Sc4NiZn2 (space group R-3m) was studied in ML-DFT-r2SCAN, where its plasma frequency equals 2.78 eV.
Within ML-r2SCAN+rVV10, Y3MnNi11Mo (space group I4/mcm, no. 140) is found to have a plasma frequency of 2.37 eV.
Within ML-DFT-r2SCAN, Ti3Nb2Mo (space group C2/m, no. 12) is found to have a plasma frequency of 3.61 eV.
Mn4AlB6 (space group P-3, no. 147) was studied in ML-DFT-r2SCAN, where its plasma frequency equals 2.28 eV.
Within ML-DFT-r2SCAN, La7Pt (space group I4_1/a, no. 88) is found to have a plasma frequency of 2.14 eV.
Within ML-DFT-r2SCAN, Ba24Zr16Ni5Au10 (space group Pbam, no. 55) is found to have a plasma frequency of 1.33 eV.
Within ML-r2SCAN, from the Fermi surface, MgCu4In (space group F-43m, no. 216) is found to have a mean plasma frequency of 6.99 eV.
Within ML-DFT-r2SCAN, Mo3Rh3Ir2 (space group Pmmm, no. 47) is found to have a plasma frequency of 5.83 eV.
Within ML-DFT-r2SCAN, In4Si (space group P2/m, no. 10) is found to have a plasma frequency of 7.79 eV.
Within ML-DFT-r2SCAN, Co2SnGe (space group P6_3mc, no. 186) is found to have a plasma frequency of 4.26 eV.
Al2Co7Ru7 (space group P-6m2) was studied in ML-DFT-r2SCAN, where its plasma frequency equals 3.25 eV.
Ho4S3 (space group R-3m) was studied in ML-r2SCAN+rVV10, where its plasma frequency equals 2.71 eV.
Within ML-DFT-r2SCAN, Sc2SnTe (space group P1) is found to have a plasma frequency of 1.46 eV.
Within ML-DFT-r2SCAN, Mn2Fe4Cu9Ni21Pd12 (space group P-6m2) is found to have a plasma frequency of 4.70 eV.
Sr8AlSn2Pd2 (space group C2/m, no. 12) was studied in ML-DFT-r2SCAN, where its plasma frequency equals 1.69 eV.
Y10Ga3Ag18Se10 (space group C2221) was studied in ML-DFT-r2SCAN, where its plasma frequency equals 2.32 eV.